Estimates, from a fitted model

For each compound: ML-estimated band-gap energy [electron-volts]; ML-estimated Debye temperature [K]
K8Ni3P6S18Te4: 1.69 198
Bi0.7Dy0.3VO4: 2.61 328
CdNa2Se6Si2: 2.69 187
Cd2Te3Zn: 1.75 178
ErLaTe3: 0.77 190
Cu3NbS3.35Se0.65: 2.44 286
AlB5Li2S10: 3.50 336
Ga2NiSe4: 1.17 215
Cu2.66Zn0.34InS4: 1.21 286
O7RbTaW2: 1.09 397
ZnS0.75Se0.25: 3.24 321
LiTmO2: 6.18 430
Ge0.28TePb0.72: 0.35 170
CuAl0.9Ga0.1Te2: 1.95 230
Si0.98Ge0.02O2 (P42/mnm): 8.53 1181
MoS0.75Se1.25: 1.67 272